Estimates for ideal, clean interfaces

Task: estimate the ML-r2SCAN+rVV10 result for P-6m2 niobium nitride (10-10) deposited on Cmcm FeAl6 (100).
Answer: work of separation 2.32 J/m²

Task: estimate the ML-r2SCAN+rVV10 result for Pa-3 PtP2(110) on I4/m Ba2CaWO6(112).
Answer: work of separation 1.7 J/m²

Task: estimate the ML-r2SCAN+rVV10 result for P4/mmm TiAlN2 (001) [rock salt (100)] deposited on C2/m titanium monoxide (201).
Answer: work of separation 2.67 J/m²

Task: estimate the ML-r2SCAN+rVV10 result for N-terminated Ti3AlN (111) (antiperovskite structure) with a rhodium (111) overlayer (remark: this method has passed no lab check, and failed one on pairs that react).
Answer: work of separation 4.45 J/m²